Throughout this document, values are a machine-learned model's estimates of what the named functional would produce, not calculations or measurements. Some random noise has been added.

[ML-DFT-HSE06] The binding energy (positive if they attract) (between neutral defects) for the Mn_Ge–Zr_i pair in α-germanium is 2.3 eV.
For the complex formed when a single Ti interstitial joins a complex of one vacancy and three P on adjoining lattice sites in Ge (remark: all defects neutral), the ML-DFT-HSE06 incremental interstitial binding energy is 3.3 eV.
The binding energy (positive means attraction) for neutral pair from neutral constituents that ML-DFT-HSE06 assigns to a substitutional Be dopant paired with a Cu interstitial defect in diamond-cubic germanium is 1.6 eV.
In ML-DFT-HSE06, the cluster binding energy (isolated neutral vacancy and dopants minus the neutral cluster) associated with the vacancy-centred C2N2V cluster in diamond cubic Si (Fd-3m) is 6.0 eV.
Using ML-DFT-r2SCAN, we find that the interfacial segregation energy (energy at the preferred interface site, taking the semiconductor interior as zero) for the Os/SiGe (100) heterointerface hosting Te on the Si sublattice (remark: an idealized interface) is -1.5 eV.
Within ML-DFT-r2SCAN, the segregation energy (best interface site versus semiconductor bulk, negative values favour pile-up) for one Ni atom in an interstitial position at the Sb/Si (110) interface (remark: an idealized interface) comes to -0.2 eV.
We report the ML-r²SCAN+rVV10 relaxed work of separation (impurity left on the energetically preferred surface) for the Sr (001)/rock salt-type TiC (001) interface after the addition of 4.5e14 atoms/cm² of O (remark: this method has passed no lab check, and failed one on pairs that react) as about 0.56 J m-2.
If you need the binding energy (positive if they attract) (between neutral defects) for Ba incorporated on the B sublattice complexed with Cu incorporated on the B sublattice in cubic BAs (F-43m, cubic), ML-DFT-HSE06 gives 0.84 eV.
ML-DFT-r2SCAN predicts the dopant segregation energy (positive if the dopant prefers the semiconductor interior to every interface site) for the Cl_i defect in the interfacial region of AuSn/Si (110) (remark: an idealized interface) to be about -4.58 eV.
For reference, the ML-DFT-HSE06 E_bind (neutral pair from neutral constituents, energy released on pairing) for a germanium–niobium defect pair (Ge_{Zn}–Nb_{Zn}) in ZnTe (No. 216) is 1.00 eV.
Estimated interfacial segregation energy (energy at the preferred interface site, taking the semiconductor interior as zero) for the CoSi (FeSi type)/Si (110) heterointerface hosting a single Zn interstitial (remark: an idealized interface) (ML-DFT-r2SCAN): -2.3 eV.
When a complex of a vacancy on the Ca sublattice and Ag at the Ca position (VCa–AgCa) in cubic CaF2 is treated with ML-DFT-HSE06, the binding energy (positive if they attract) (between neutral defects) is 0.4 eV.
Next is S substituting for Si at the interface of Si (100) with an overlayer of Er5Si3 (remark: an idealized interface), where ML-DFT-r2SCAN puts the interfacial dopant segregation energy at about -2.5 eV.
For an interstitial chlorine atom complexed with an interstitial carbon atom in 2H-MoS₂ (P6₃/mmc, #194), we find the ML-DFT-HSE06 E_b (> 0 is attractive) for neutral pair from neutral constituents to be 1.49 eV.
